Estimates, from a fitted model

Columns: ML-estimated bulk modulus K [GPa]; ML-estimated melting point [K]; ML-estimated indentation hardness [GPa]; ML-estimated volume per atom [Å³]; ML-estimated maximum zone-centre phonon frequency [cm⁻¹]
Ba3NbMoSe0.03O8.47 = 69 1700 4.4 15.3 926
Pb₆SeBr₁₀ = 22.8 690 0.41 31 155
Ce2Br5 = 25.2 1000 1.1 32 178
CsGa(GeO₃)₂ = 62 1500 6.7 15.6 939
LuO₂ = 185 2400 10 12.1 799
Zr₀.₀₂C₂.₉₈N₄ = 18.4 530 3.8 14.7 2499
Cd0.1505Sr0.0645Fe0.762O = 151 1500 6.2 11.2 587
HPt = 215 1000 3.7 8.8 739
P6₃/mmc GaNi₂C = 164 1200 4.5 10.7 685
Pbam P₂Sn = 36.0 900 2.6 21 405
Fe2O7Ti2 = 197 1800 8 10.6 748
ScBr₃ = 15.5 1000 0.9 30 283
I4mm EuCuGe3 = 70 1100 4.1 19.6 239
Cl₃N = 6.8 190 0.53 25 995
InCl₃ = 13.4 680 0.68 27 309
P3̄m1 Sb₄SnSe₇ = 42.4 900 0.9 27 203
Mn₄P₂O₉ = 108 1600 5.0 11.8 1080
V₂S₂O₉ = 43.8 950 6.6 11.7 1174
Cs2WO0.46Cl5.54 = 14.5 760 1.3 30 551
Zn₂FeH₆ = 73 740 3.3 7.3 1967
LaBr₀.₈I₀.₂O = 43.1 1700 2.7 22 480
PrCrSb₃ = 81 1300 2.9 25 223
MnV₂ = 192 1900 6.1 13.0 332
Mg₀.₅Fe₀.₅O = 153 2100 6.2 9.9 534
Hf₂RbS = 63 1800 2.8 25 309
TiNCrC = 274 2300 17 9.2 720
CaGa₄Te₇ = 30.1 1100 2.5 31 261
P6₃/mmc Re₂As = 265 2100 9 14.8 259
F₇PSn = 17.5 410 1.5 14.3 901
GdSn₂O₅ = 160 2000 9 13.0 743
C2/c SrZn(SiO₃)₂ = 100 1600 7.6 11.8 1070
CeHfSi = 72 2000 5.2 24 289